These calculated values have been blurred a little, so none is exact.

The approximate hybrid DFT (HSE06) number for the pair binding energy (neutral defects, energy released on pairing) of a complex of zinc-site gallium and zinc-site gallium in B4 ZnO is -0.50 eV.
The approximate hybrid DFT (HSE06) data give the pair binding energy (neutral defects, energy released on pairing) for a complex of aluminum-site gallium and aluminum-site gallium in α-Al2O3 (R-3c, no. 167) as 0.2 eV.
Estimated pair binding energy (neutral defects, energy released on pairing) for B on Si's site next to interstitial Co in diamond cubic Si (Fd-3m) (approximate hybrid DFT (HSE06)): 1.8 eV.
When a complex of an interstitial hydrogen atom and tellurium-site arsenic in zinc blende CdTe is treated with approximate hybrid DFT (HSE06), the pair binding energy (neutral defects, energy released on pairing) is about 2.3 eV.
The table lists the approximate hybrid DFT (HSE06) pair binding energy (neutral defects, energy released on pairing) for a complex of hafnium-site silicon and hafnium-site lanthanum in ferroelectric orthorhombic HfO2 as 1.24 eV.
Turning to a complex of oxygen-site nitrogen and oxygen-site fluorine in HfSiO4 (I4_1/amd, no. 141), the approximate hybrid DFT (HSE06) pair binding energy (neutral defects, energy released on pairing) amounts to 4.9 eV.
Density functional theory with approximate hybrid DFT (HSE06) puts the pair binding energy (neutral defects, energy released on pairing) for a complex of nitrogen-site phosphorus and gallium-site manganese in wurtzite GaN (P6_3mc, no. 186) at 0.59 eV.
For a complex of hafnium-site magnesium and hafnium-site barium in baddeleyite-type HfO2 (remark: the host may rearrange around Ba_Hf–Mg_Hf(0); the host may rearrange around Ba_Hf(0)), the pair binding energy (neutral defects, energy released on pairing) expected from approximate hybrid DFT (HSE06) is about 1.94 eV.
Q: What is the approximate hybrid DFT (HSE06) pair binding energy (neutral defects, energy released on pairing) for a complex of silicon-site germanium and silicon-site beryllium in 4H-SiC? A: -0.13 eV.
In the approximate hybrid DFT (HSE06) description of a complex of an oxygen-site vacancy and lanthanum-site hafnium in A-La2O3 (remark: a level of Hf_La(0) may be missing), the pair binding energy (neutral defects, energy released on pairing) is 0.01 eV.
For reference, the approximate hybrid DFT (HSE06) pair binding energy (neutral defects, energy released on pairing) for a complex of gallium-site silicon and gallium-site silicon in InGaZnO4 (P2/m, no. 10, ordered mixed crystal) is -0.47 eV.
In this work, the pair binding energy (neutral defects, energy released on pairing) for a complex of oxygen-site nitrogen and oxygen-site nitrogen in anatase TiO2 (remark: a level of N_O–N_O may be missing) at the approximate hybrid DFT (HSE06) level is 2.0 eV.
